Estimates for ideal, clean interfaces

With ML-r2SCAN+rVV10, we obtain for cubic yttrium monoselenide (100)/cubic perovskite potassium magnesium hydride (110) (remark: this method failed a lab check: work of separation) a work per unit area to separate the interface into two free surfaces of 0.94 J m-2.
Calculations on Fm-3m TiC(100) on P63/mmc V2GaC(0001) with ML-r2SCAN+rVV10 yield a work per unit area to separate the interface into two free surfaces of 4.53 J m-2.
With ML-r2SCAN+rVV10, we obtain for cubic PtAl (111)/full-Heusler Co2FeAl (111) a work per unit area to separate the interface into two free surfaces of 4.73 J m-2.
Calculations on Ta-terminated CuAl2-structured ditantalum boride (001) with a sodium (110) overlayer with ML-r2SCAN+rVV10 (remark: this method has passed no lab check, and failed one on pairs that react) yield a reversible work per unit area to separate the interface into two free surfaces of 1.43 J m-2.
Calculations on trigonal SrZn2P2 (10-11)/orthorhombic silver copper sulfide (001) with ML-r2SCAN+rVV10 yield a work per unit area to separate the interface into two free surfaces of 0.88 J m-2.
Calculations on cubic antiperovskite Ca3PN (110)/tetragonal copper gallium diselenide (110) with ML-r2SCAN+rVV10 yield a work per unit area to separate the interface into two free surfaces of 1.16 J m-2.
With ML-r2SCAN+rVV10, we obtain for hexagonal yttrium disilicide (11-20)/tetragonal molybdenum disilicide (110) a work per unit area to separate the interface into two free surfaces of 2.47 J m-2.
Calculations on cubic barium oxide (100)/trigonal silicon nitride (10-10) with ML-r2SCAN+rVV10 yield a work per unit area to separate the interface into two free surfaces of 2.55 J m-2.
With ML-r2SCAN+rVV10, we obtain for hexagonal Pt2Si3 (0001)/cubic V3Ge (111) a work per unit area to separate the interface into two free surfaces of 4.47 J m-2.
With ML-r2SCAN+rVV10, we obtain for P63/mcm Sc5Si3(0001) on Fm-3m InTe(111) a work per unit area to separate the interface into two free surfaces of 2.56 J m-2.
With ML-r2SCAN+rVV10, we obtain for P63/mmc Tc(0001) on Fd-3m YNi2(111) a work per unit area to separate the interface into two free surfaces of 3.58 J m-2.
With ML-r2SCAN+rVV10, we obtain for CrB-type nickel monoboride (111)/monoclinic zinc pyrovanadate (110) (remark: this method failed a lab check: work of separation) a work per unit area to separate the interface into two free surfaces of 1.19 J m-2.
With ML-r2SCAN+rVV10, we obtain for CsCl-type VTc (100)/cubic boron nitride (110) (remark: this method failed a lab check: work of separation) a work per unit area to separate the interface into two free surfaces of 2.73 J m-2.
With ML-r2SCAN+rVV10, we obtain for tetragonal iron platinum (001)/tetragonal ditungsten boride (001) a work per unit area to separate the interface into two free surfaces of 6.59 J m-2.
With ML-r2SCAN+rVV10, we obtain for hexagonal Ti2AlC (0001)/orthorhombic cobalt monoboride (110) a work per unit area to separate the interface into two free surfaces of 5.36 J m-2.
With ML-r2SCAN+rVV10, we obtain for orthorhombic CaTi2O4 (010)/cubic gallium nitride (100) (remark: this method failed a lab check: work of separation) a work per unit area to separate the interface into two free surfaces of 3.61 J m-2.
With ML-r2SCAN+rVV10, we obtain for D88 pentatitanium trisilicide (10-10)/cubic AuZn (110) a work per unit area to separate the interface into two free surfaces of 3.48 J m-2.
With ML-r2SCAN+rVV10, we obtain for cubic iron (111)/hexagonal tantalum disilicide (0001) a work per unit area to separate the interface into two free surfaces of 4.34 J m-2.
Calculations on B2 TbZn (110)/cubic Laves phase PrMg2 (110) with ML-r2SCAN+rVV10 yield a work per unit area to separate the interface into two free surfaces of 2.29 J m-2.
With ML-r2SCAN+rVV10, we obtain for R-3m Bi(01-12) on R-3m RbHoSe2(10-14) (remark: this method failed a lab check: work of separation) a work per unit area to separate the interface into two free surfaces of 0.38 J m-2.
Calculations on cubic LaCd (111)/orthorhombic calcium orthostannate (010) with ML-r2SCAN+rVV10 (remark: this method failed a lab check: work of separation) yield a work per unit area to separate the interface into two free surfaces of 3.17 J m-2.
Calculations on hexagonal niobium gallium carbide (0001)/AlB2-type ThNi2 (10-11) with ML-r2SCAN+rVV10 yield a work per unit area to separate the interface into two free surfaces of 3.87 J m-2.
With ML-r2SCAN+rVV10, we obtain for fcc copper (111)/rhombohedral NaHoS2 (0001) (remark: this method failed a lab check: work of separation) a work per unit area to separate the interface into two free surfaces of 0.4 J m-2.
Calculations on cubic iron rhodium (110)/wurtzite-kesterite Ag2ZnSiS4 (010) with ML-r2SCAN+rVV10 (remark: this method failed a lab check: work of separation) yield a work per unit area to separate the interface into two free surfaces of 1.36 J m-2.
With ML-r2SCAN+rVV10, we obtain for F-43m CuI(110) on I-43m Li3NbO4(110) a work per unit area to separate the interface into two free surfaces of 0.44 J m-2.
With ML-r2SCAN+rVV10, we obtain for cubic SrPd2 (100)/tetragonal silver gallium selenide (101) (remark: this method failed a lab check: work of separation) a work per unit area to separate the interface into two free surfaces of 1.93 J m-2.
Calculations on hexagonal chromium aluminum carbide (0001)/rhombohedral molybdenum disulfide (0001) with ML-r2SCAN+rVV10 (remark: this method failed a lab check: work of separation) yield a work per unit area to separate the interface into two free surfaces of 1.87 J m-2.
Calculations on orthorhombic niobium monoboride (010)/D0a Cu3Al (001) with ML-r2SCAN+rVV10 yield a work per unit area to separate the interface into two free surfaces of 3.79 J m-2.
Calculations on monoclinic tantalum diantimonide (10-1)/rhombohedral indium borate (10-14) with ML-r2SCAN+rVV10 (remark: this method failed a lab check: work of separation) yield a work per unit area to separate the interface into two free surfaces of 0.89 J m-2.
Calculations on cubic barium stannate (110)/cubic lithium sulfide (110) with ML-r2SCAN+rVV10 yield a work per unit area to separate the interface into two free surfaces of 1.38 J m-2.
Calculations on hexagonal tungsten disulfide (0001)/tetragonal scandium vanadate (101) with ML-r2SCAN+rVV10 yield a work per unit area to separate the interface into two free surfaces of 0.38 J m-2.
With ML-r2SCAN+rVV10, we obtain for tetragonal TaRu (110)/titanium dioxide (110) [P4_2/mnm] (remark: this method failed a lab check: work of separation) a work per unit area to separate the interface into two free surfaces of 2.63 J m-2.